silver gold selenide AgAuSe (space group Cmcm) by ML-DFT-r2SCAN => high-frequency dielectric constant 9.5
Fm-3m Pt(111)/P-1 Te$_{3}$SeO$_{8}$(001) stack by ML-r2SCAN+rVV10 (remark: this method failed a lab check) => ideal work of separation (W$_{sep}$) 0.71 J m-2
CsTaO3 (space group C2/m), (001) surface by ML-r2SCAN+rVV10 => ionization potential 4.30 eV
Sb(0001)/polar orthorhombic hafnia-type ZrO$_{2}$(110) interface by ML-r2SCAN+rVV10 (remark: this method failed a lab check) => separation work 0.52 J m-2
Si0.75Ge0.25/Si0.8125Ge0.125Sn0.0625 on Si0.5625Ge0.4375(001) by ML-HSE06+SOC (remark: this method failed a lab check) => barrier height for electrons going from the first layer to the second layer 0.04 eV
C15H18N2 (space group P-1), N on C's site by ML-DFT-HSE06 (remark: further charges may be stable) => (-1/0) charge transition level above the VBM 2.19 eV
GaSi$_{6}$As (space group Pmc2$_{1}$) by ML-DFT-r2SCAN => modulus of elasticity in shear 62 GPa
Ba$_{4}$GaAs$_{8}$P$_{3}$ (space group Ccc2), evaluated at temperature T = 300 K by ML-r2SCAN+rVV10 => lattice thermal conductivity κ$_{pure}$ of isotopically pure material 0.98 W/(m·K)